Formula & Symmetry & Case & Theory & Remark & Result \\
\hline
BaCaAgZn & F-43m & - & ML-r²SCAN & - & plasma frequency 4.6 eV \\
Pd(111)/PdSe₂ monolayer contact & - & - & ML-r2SCAN+rVV10 & - & unrelaxed work of separation 1.8 J/m² \\
GaBe2N2 & I4/mcm & - & ML-r2SCAN+rVV10 & - & predicted band gap 0.0 eV \\
Fe₂PdSn & P2₁/m & (010)-oriented surface & ML-r²SCAN & - & surface energy 1.2 J/m2 \\
Pb on CdZnTe2(110) & - & - & ML-r²SCAN & - & interface energy 0.3 J/m² \\
AcLa₂Se₃I₃ & P312 & 300 K & ML-r2SCAN+rVV10 & - & isotopically pure lattice thermal conductivity 0.9 W/(m K) \\
Ir₄Ge₅ & P2₁/m & - & ML-r2SCAN, from the Fermi surface & - & mean plasma frequency 3.3 eV \\
Sc5Sn2Te2 & Cmce & Sc migration by the vacancy mechanism, path: the easiest & ML-r2SCAN on a learned potential's paths & - & migration barrier 1.4 eV \\
CsOH·3H₂O & P2₁/c & substitutional Ba on the Cs site & ML-r2SCAN+rVV10 with HSE06 band edges & further charges may be stable & transition level above valence band (+1/0) 6.3 eV \\
amorphous SiSrOx (Si:Sr = 92:8) & - & - & ML-HSE06 & a learned potential made the glass & predicted gap with tail states 5.6 eV \\
Y₄Mo₄O₁₁ & Pm & - & ML-HSE06 & - & predicted band gap 0.9 eV \\
Ti(101̄0)/WSe₂ monolayer contact & - & - & ML-r2SCAN+rVV10 with HSE06 band edges & this method failed a lab check & electron barrier 0.8 eV \\
CuBe7Al & I41md & - & ML-r²SCAN & - & plasma frequency 5.4 eV \\
Ba2MnN3 & Cmce & O on N's site & ML-r2SCAN with HSE06 band edges & further charges may be stable & transition level above valence band (+1/0) 1.1 eV \\
MgAg₃Ga₃ & R3̄ & (112̄0)-oriented surface & ML-r²SCAN & - & surface energy 0.7 J/m2 \\
Li₂Be₈GeN₈ & Cmc2₁ & - & ML-r2SCANh & - & predicted band gap 3.6 eV \\
PbHf₀.₇₅Ti₀.₂₅O₃/Ca₀.₅Pb₀.₅SnO₃ interface on a (001) PbSnO₃ substrate & - & - & an ML model of a dielectric-dependent hybrid + SOC & this method failed a lab check & hole barrier from the first layer into the second 0.2 eV \\
Nb2FeC & P63/mmc & neutral C vacancy, C-rich & ML-r²SCAN & - & formation energy 2.3 eV \\
HfTi2Mo & C2/m & - & ML-r²SCAN & - & formation energy 0.0 eV/atom \\
BaCu₂SiTe₄ & P3₁21 & (011̄1)-oriented surface, from the bulk band edges & ML-r²SCAN & - & ionization energy 4.6 eV \\
amorphous Fe50Mg35Ba15 oxide & - & - & ML-r2SCAN+rVV10 & a learned potential made the glass & density 4.5 g/cm³ \\
Be(0001) on an Ag₂ZnSnS₄(103) substrate & - & - & ML-r2SCAN+rVV10 with HSE06 band edges & this method failed a lab check & electron barrier 0.3 eV \\
ZnPd₂ & Pnma & (210)-oriented surface & ML-r²SCAN & - & work function 4.7 eV \\
Mg2BiS & R-3m & - & ML-HSE06+D3 & - & predicted band gap 0.0 eV \\
ZrSi2-type hafnium digermanide & - & - & ML-r²SCAN & - & mean linear thermal expansion at 300 K 10 ppm/K \\
amorphous Al₀.₄₆La₀.₃₃Si₀.₁₄Ti₀.₀₇Ox & - & - & an ML model of a learned potential & - & density 4.2 g/cm³ \\
BaCa₂SbP & P4mm & - & ML-r2SCAN+rVV10 & - & bulk modulus 32 GPa \\
ZrB2 on CdSe(10-10) & - & - & ML-r²SCAN & - & interface energy 1.1 J/m² \\
SrMg₂Sb₂(0001) grown on trigonal GeO₂(101̄1) & - & - & ML-r2SCAN+rVV10 with HSE06 band edges & - & valence offset (film less substrate) 4.3 eV \\
GaTi₂MoN₅ & P1̄ & - & ML-r²SCAN & - & predicted band gap 0.0 eV \\
Hf₃TiSi₄ & Pm & - & ML-r²SCAN & - & phonon-limited resistivity at 300 K 26 μΩ cm \\
rubidium hexafluorohafnate(IV) & Fm3̄m & (331)-oriented surface, from the bulk band edges & ML-r²SCAN & - & ionization energy 9.2 eV \\